Neural-network predictions for possibly hypothetical materials

[ML-r2SCAN meta-GGA] intermetallic TaPd5Zn4 (space group P4/mmm, tetragonal): states at the Fermi level = 0.324 per eV per atom
[ML-r2SCAN meta-GGA] intermetallic RhPd6Au (space group P4/mmm, tetragonal): states at the Fermi level = 0.98 per eV per atom
[ML-r2SCAN meta-GGA] intermetallic Ta2Ru (space group Cmcm, orthorhombic): states at the Fermi level = 0.500 per eV per atom
[ML-r2SCAN meta-GGA] Sr3Ni5 (space group Cmmm): states at the Fermi level = 0.656 per eV per atom